compound	space group	theory	remark	result
amorphous SiO2/HfO2 with a mixed-oxide dipole layer (75% Al, 25% Sm)	-	ML-r2SCAN meta-GGA	a learned potential made the glass; this method failed a lab check; the HfO2 is largely crystalline	V_t shift -0.08 V
SnLa6Te5	No. 12	ML-r2SCAN+rVV10	-	ω_p 3.8 eV